Estimated by a model fitted to DFT

crystal & method & remark & result \\
\hline
1T'-MoTe2(001)/Cu2ZnSiS4(010) interface & ML-predicted r²SCAN+rVV10 & this method failed a lab check: work of separation & work of separation (WoS) 0.44 J m-2 \\
Nb3Sn(110)/KLaS2(10-14) interface & ML-predicted r²SCAN+rVV10 & this method failed a lab check: work of separation & work of separation (WoS) 1.51 J m-2 \\
ScSe(100)/Ti5Al2C3(0001) interface & ML-predicted r²SCAN+rVV10 & - & work of separation (WoS) 2.46 J m-2 \\
Sc(0001)/Pd-terminated PdCoO2(0001) & ML-predicted r²SCAN+rVV10 & this method has passed no lab check, and failed one on pairs that react & interfacial cleavage energy 5.83 J m-2 \\
Ga(010)/diamond-structured C(001) & ML-predicted r²SCAN+rVV10 & this method failed its lab check & interfacial cleavage energy 2.34 J m-2 \\
P6/mmm VB2(10-11) on R-3m PtTe(0001) & ML-predicted r²SCAN+rVV10 & - & work of separation (WoS) 0.97 J m-2 \\
Zn(0001)/PbO(001) & ML-predicted r²SCAN+rVV10 & this method failed a lab check: a work of adhesion's change between two substrates & interfacial cleavage energy 0.35 J m-2 \\
CsBr(110)/GdAlO3(001) interface & ML-predicted r²SCAN+rVV10 & - & work of separation (WoS) 0.44 J m-2 \\
PtSn2(110)/Pd7Se2(001) interface & ML-predicted r²SCAN+rVV10 & - & work of separation (WoS) 2.07 J m-2 \\
Na3OCl(100)/SnF3(100) interface & ML-predicted r²SCAN+rVV10 & - & work of separation (WoS) 1.06 J m-2 \\
Pm-3n V3Si(110) on Pm-3m TmIn3(100) & ML-predicted r²SCAN+rVV10 & - & work of separation (WoS) 3.34 J m-2 \\
Ni3P(110)/NiSi2(110) interface & ML-predicted r²SCAN+rVV10 & - & work of separation (WoS) 2.49 J m-2 \\